Estimates for ideal, clean interfaces

a film of Nb3Sn(111) on GeS(100) was studied in ML-r2SCAN+rVV10 (remark: this method failed a lab check: work of separation), where its ideal work of separation (W_sep) equals 2.5 J/m^2.
Within ML-r2SCAN+rVV10, a film of ZnAl2Se4(001) on Si3Ge(110) [diamond structure (100)] is found to have an ideal work of separation (W_sep) of 1.79 J/m^2.